| Compound | Symmetry | Case | Functional | Remark | Result |
|---|---|---|---|---|---|
| InNa4O6Sb | C2 | - | ML-r²SCAN | without LO-TO splitting | ω_max(Γ) 582 1/cm |
| BiPO4 | I41/amd | C on O's site | ML-r2SCAN with HSE06 band edges | further charges may be stable | (+/0) charge transition level above the VBM 1.97 eV |
| non-crystalline Ga6Si7Te87 | - | - | an ML model of a learned potential | - | specific mass 5.41 g/cm^3 |
| Ag | Fm-3m | dilute Mn solute | ML-r²SCAN | - | dissolution energy from the elemental solute 0.21 eV |
| Al4C4Th | P2/m | - | ML-r²SCAN | - | ΔH_f -0.27 eV atom⁻¹ |
| CuSe3Te | P-1 | - | ML-r2SCAN+rVV10 | - | B_0 21.9 GPa |
| MgIr2 on AlN(0001) | - | - | ML-r²SCAN | - | energy per unit interface area 1.79 J/m2 |
| single-layer WSe2/VTe2 interface | - | - | ML-r2SCAN+rVV10 with HSE06 band edges | this method failed a lab check | n-type Schottky barrier height 1.30 eV |
| CoCuO6Te | Pc | - | ML-r2SCAN+U and HSE06 | - | optical permittivity ε_opt 7.41 |
| N6Si2Sr5 | C2/c | Si_N defect | ML-HSE | further charges may be stable | (0/-) charge transition level above the VBM 1.58 eV |
| FeGe/GaN(0001) stack | - | - | ML-r²SCAN | - | energy per unit interface area 1.96 J/m2 |
| amorphous Ge20Se63S17 | - | - | ML-r2SCAN+rVV10 | a learned potential made the glass | gravimetric density 3.81 g/cm^3 |
| Au3Nb | Cm | - | ML-r²SCAN | - | estimated band gap 0.00 eV |
| AuIn2 | Fm-3m | (111) slab | ML-r²SCAN | - | surface energy γ 0.62 J/m2 |
| Ni(001) on CaMoO4(112) (scheelite structure) | - | - | ML-r2SCAN+rVV10 with HSE06 band edges | - | n-type Schottky barrier height 0.74 eV |
| Pa-3 PdAs2(100) on I41/amd Mo2N(101), fit 3 | - | - | ML-r2SCAN+rVV10 | this method failed a lab check | work of separation 3.42 J/m2 |